Neural-network predictions (not simulated directly).

| compound | space group | method | electronic permittivity |
|---|---|---|---|
| NiV2O2F6 | P1 | ML-DFT-HSE06 | 3.00 |
| Na2HgSiO4 | Pc | ML-DFT-r2SCAN | 3.14 |
| Y2BiGaO6 | R-3 | ML-DFT-r2SCAN | 4.90 |
| Si3N4 | P63/m | ML-DFT-HSE06 | 3.94 |